Machine-learning estimates, not calculations

[ML-predicted HSE] GaInO₄Zn [No. 10], Ta–Si defect pair (Ta_Zn–Si_In), ordered alloy structure (remark: shallow levels aren't counted): trap level Et − Ev (+4/+3) = 2.27 eV
[ML-estimated HSE] ordered Hf₀.₅Zr₀.₅O₂ [No. 7], As–Ag defect pair (As_O–Ag_Hf), ordered alloy structure (remark: shallow levels aren't counted): trap level Et − Ev (−2/−4) = 3.24 eV
[surrogate HSE] monoclinic HfO₂, Sc–Na defect pair (Sc_Hf–Na_Hf) (remark: shallow levels aren't counted): trap level Et − Ev (−1/−2) = 1.25 eV
[ML-predicted HSE] diamond cubic Si, O–Ag defect pair (Oᵢ–Ag_Si) (remark: shallow levels aren't counted): acceptor ionization energy (0/−1) = 0.79 eV
[ML-predicted HSE] h-BN, Sn–Si defect pair (Sn_B–Si_B) (remark: shallow levels aren't counted): trap level Et − Ev (+1/0) = 2.38 eV
[estimated HSE] θ-Al2O3 [C2/m], N on O's site next to Zn on Al's site (remark: shallow levels aren't counted): trap level Et − Ev (+2/0) = 1.39 eV
[ML-estimated HSE] zinc-blende GaAs [F-43m], Si on As's site next to interstitial Cr (remark: shallow levels aren't counted): trap level Et − Ev (+1/0) = 0.52 eV
[ML-estimated HSE] monoclinic ZrO2 [P21/c], Nb on Zr's site next to interstitial Co (remark: shallow levels aren't counted): trap level Et − Ev (+4/+3) = 1.11 eV
[surrogate HSE] rutile GeO2 [P42/mnm], Ga on O's site next to interstitial Cu (remark: shallow levels aren't counted): trap level Et − Ev (+7/+5) = 0.56 eV
[ML-estimated HSE] beta-N₄Si₃ [No. 176], Ta–Si defect pair (Ta_Si–Si_N) (remark: shallow levels aren't counted): trap level Et − Ev (+4/+3) = 0.73 eV
[ML-estimated HSE] 3C-CSi [No. 216], complex of the vanadium interstitial and a vanadium-for-Si substitution (remark: shallow levels aren't counted): trap level Et − Ev (+3/+2) = 0.02 eV
[estimated HSE] zinc-blende CdTe [F-43m], Ga on Te's site next to Y on Cd's site (remark: shallow levels aren't counted): trap level Et − Ev (+1/0) = 0.22 eV
[surrogate HSE] cubic GaP, Zr–Si defect pair (Zr_Ga–Si_Ga) (remark: shallow levels aren't counted): trap level Et − Ev (+2/+1) = 1.46 eV